The numbers that follow are not calculations or measurements: all are machine-learned estimates of what the specified method would give. Some random noise has been added.

Modelling a vacancy on the Mo sublattice immediately neighbouring one O atom in place of a host Se atom in monolayer MoSe2 with estimated HSE06, one finds that the pair binding energy (energy of the isolated neutral defects minus that of the neutral pair) is about 0.5 eV.
System: a defect pair in rutile TiO2 with Sn at a site normally held by Ti next to one S atom in place of a host O atom; functional: estimated HSE06; neutral-pair binding energy: 0.66 eV.
In estimated HSE06, the pairwise binding energy associated with a single Br atom replacing Te and one P atom in place of a host Te atom in adjacent positions in the CdTe (F-43m) lattice (remark: all defects neutral) is 1.3 eV.
This section concerns a defect pair in bulk 2H-WSe2 with interstitial vanadium next to Si at a site normally held by Se (remark: all defects neutral), whose pair binding energy in estimated HSE06 is 2.3 eV.
Entry for a single C interstitial and the Sc_Mg substitutional defect side by side in MgO (Fm-3m) (remark: all defects neutral): estimated HSE06 defect-defect binding energy = 4.6 eV.
The estimated HSE06 prediction for the pair stabilization energy (energy saved by combining two neutral defects into a neutral complex) of substitutional In on the Zr site paired with C at an interstitial site at nearest-neighbour distance in ZrO2 (P21/c) is 1.8 eV.
The estimated HSE06 functional places the pair stabilization energy (energy saved by combining two neutral defects into a neutral complex) for the 1NN complex of the P-on-O substitution with one S atom in place of a host O atom in quartz-type GeO2 at about 0.5 eV.
